At the ML-r2SCAN shifted to the HSE06 gap level, SrCoCsS₃ [Cmcm] shows a predicted energy difference ΔE (absorption onset minus band gap) of 0.092 eV.

At the ML-r2SCAN+rVV10 shifted to the HSE06 gap level, caesium chlorochromate [P2₁/c] shows a predicted energy difference ΔE (absorption onset minus band gap) of 0.019 eV.

According to ML-r2SCAN+rVV10 shifted to the HSE06 gap, C₁₅H₁₃Pt₄O₃Zn [Imm2] has a predicted energy difference ΔE (absorption onset minus band gap) of 0.155 eV.

According to ML-r2SCAN+rVV10 shifted to the HSE06 gap, K₁₈H₁₈Cl₂O₁₀ [P1̄] has a predicted energy difference ΔE (absorption onset minus band gap) of 0.201 eV.

At the ML-r2SCAN+rVV10 shifted to the HSE06 gap level, hydrogen chloride [Cmc2₁] shows a predicted energy difference ΔE (absorption onset minus band gap) of 0.150 eV.

At the ML-r2SCAN+rVV10 shifted to the HSE06 gap level, P16H12O2Te2 [P21/c] shows a predicted energy difference ΔE (absorption onset minus band gap) of 0.133 eV.

At the ML-r2SCAN shifted to the HSE06 gap level, VBeAgO₄ [I4̄] shows a predicted energy difference ΔE (absorption onset minus band gap) of 0.134 eV.

At the ML-r2SCAN+rVV10 shifted to the HSE06 gap level, TlRb₂CsAt₄ [R3̄m] shows a predicted energy difference ΔE (absorption onset minus band gap) of 0.085 eV.

At the ML-r2SCAN shifted to the HSE06 gap level, Ti₃Fe₂O₉ [C2/c] shows a predicted energy difference ΔE (absorption onset minus band gap) of 0.161 eV.

At the ML-r2SCAN+rVV10 shifted to the HSE06 gap level, Na12Mg8Sb4Se3S21 [P-1] shows a predicted energy difference ΔE (absorption onset minus band gap) of 0.142 eV.

At the ML-r2SCAN shifted to the HSE06 gap level, Al₃AgAs₂S₂ [P4̄m2] shows a predicted energy difference ΔE (absorption onset minus band gap) of 0.243 eV.

According to ML-r2SCAN+rVV10 shifted to the HSE06 gap, BiNdSe₃ [P2₁/m] (remark: 4f levels left out) has a predicted energy difference ΔE (absorption onset minus band gap) of 0.285 eV.

According to ML-r2SCAN+rVV10 shifted to the HSE06 gap, Sn₃Ba₂S₈ [R3̄m] has a predicted energy difference ΔE (absorption onset minus band gap) of 0.608 eV.

According to ML-r2SCAN shifted to the HSE06 gap, La2MgMnS6 [P21/c] has a predicted energy difference ΔE (absorption onset minus band gap) of 0.240 eV.

According to ML-r2SCAN+rVV10 shifted to the HSE06 gap, ordered GaTeCl₀.₅Br₀.₅ [Cm] has a predicted energy difference ΔE (absorption onset minus band gap) of 0.344 eV.

According to ML-r2SCAN+rVV10 shifted to the HSE06 gap, Pb₁₈H₂₂N₄O₈ [P1̄] has a predicted energy difference ΔE (absorption onset minus band gap) of 0.250 eV.